Output of a DFT surrogate for known or invented materials (not calculations)

- dimanganese nitride (P-31m, no. 162): ML-r²SCAN ωp 2.52 eV
- Ca6Au5Sn (Immm, no. 71): ML-r²SCAN ωp 4.40 eV
- Cs3Ca4Cd24Si14Au2 (Pm): ML-r²SCAN ωp 2.20 eV
- ScNb13Si7W4 (P2_12_12_1, no. 19): ML-r²SCAN ωp 2.13 eV
- Rh4Al11 (R3, no. 146): ML-r²SCAN ωp 2.88 eV
- Ca3AgZn8 (R3m, no. 160): ML-r²SCAN ωp 4.53 eV
- Dy3U2Ru4 (C2/m, no. 12): ML-r²SCAN ωp 2.30 eV
- YCu2GaSi (P4/mmm, no. 123): ML-r²SCAN ωp 5.27 eV
- Sc3InN4 (P4mm): ML-r²SCAN ωp 1.61 eV
- TaV2Sc2Si10 (I4/mmm): ML-r²SCAN ωp 3.31 eV
- Sc8Pd2Zn (C2/m): ML-r²SCAN ωp 1.61 eV
- V2GaCuRh4 (P21/m): ML-r²SCAN ωp 2.71 eV
- Hg5Te9Pd6 (P4/m, no. 83): ML-r²SCAN ωp 2.24 eV
- MgTi10CuN7 (I-4m2, no. 119): ML-r²SCAN ωp 2.49 eV
- MgCa3Co4 (R-3m, no. 166): ML-r²SCAN ωp 2.81 eV
- Ti3As (P4_2/n, no. 86): ML-r²SCAN ωp 1.27 eV
- Zr8P3NSn3 (R-3m, no. 166): ML-r²SCAN ωp 2.74 eV
- Ta3C2 (Fddd): ML-r²SCAN ωp 3.42 eV
- Mo5N4 (C222, no. 21): ML-r²SCAN ωp 3.50 eV
- HfFe9Ge2 (P4/mmm, no. 123): ML-r²SCAN ωp 3.53 eV
- TbCoSi (I222, no. 23): ML-r²SCAN ωp 1.64 eV
- LaIr4Zn6 (I4mm): ML-r²SCAN ωp 2.95 eV
- Ca3Ta3TiS5 (R-3m, no. 166): ML-r²SCAN+rVV10 ωp 2.54 eV
- SrCaIn2Ga2 (Pm, no. 6): ML-r²SCAN, from the Fermi surface average unscreened plasma frequency 1.95 eV
- IrZn4C3 (P-3): ML-r²SCAN ωp 3.86 eV
- YFe2CP (Cmcm, no. 63): ML-r²SCAN ωp 1.39 eV
- SnFeTe (R3m, no. 160): ML-r²SCAN+rVV10 ωp 2.72 eV
- Br4CaIn5Pd (P-6m2): ML-r²SCAN ωp 2.80 eV
- La2Rh4GeAs3 (P-4m2, no. 115): ML-r²SCAN ωp 3.49 eV
- PdSnGe (Cmce, no. 64): ML-r²SCAN ωp 5.15 eV
- BaLa5Ga3 (P4, no. 75): ML-r²SCAN ωp 1.57 eV
- SbTeSe4 (P-4m2, no. 115): ML-r²SCAN ωp 3.61 eV